Learned estimates of DFT results

[ML-r2SCAN+U+rVV10] monoclinic H4Zn (P21/c, no. 14), 300 K: median speed (heat carriers) = 2.16 km/s
[ML-r2SCAN+rVV10] trigonal GeSe3Si (P-31m, no. 162), 300 K: median speed (heat carriers) = 2.15 km/s
[ML-r2SCAN] rankinite (Ca3O7Si2), 300 K: median speed (heat carriers) = 3.31 km/s
[ML-r2SCAN] NaMg2AlS4 (P63/mmc), at 300 K: median speed (heat carriers) = 3.22 km/s
[ML-r2SCAN+rVV10] monoclinic CaIn2P4Sr2 (C2/m, no. 12), 300 K: median speed (heat carriers) = 2.24 km/s
[ML-r2SCAN] orthorhombic CuLa4O7 (Cmcm, no. 63), 300 K: median speed (heat carriers) = 2.74 km/s
[ML-r2SCAN+U] monoclinic Ge20Mg3Ni2O50Zn5 (C2, no. 5), 300 K: median speed (heat carriers) = 3.42 km/s
[ML-r2SCAN] hexagonal BrO12Ra5V3 (P63/m, no. 176), 300 K: median speed (heat carriers) = 1.81 km/s